Ni₂AsS₂ (R-3m, No. 166)
functional: ML-r2SCAN+rVV10
degree of transport spin polarisation: 19 %

CaLa₂Os (R-3m, No. 166)
functional: ML-r2SCAN
degree of transport spin polarisation: -2 %

Cr₂Ni₃Ta₃ (I4/mmm, No. 139)
functional: ML-r2SCAN
degree of transport spin polarisation: -2 %

Ag₂CuAu (I4/mmm, No. 139)
functional: ML-r2SCAN
degree of transport spin polarisation: 18 %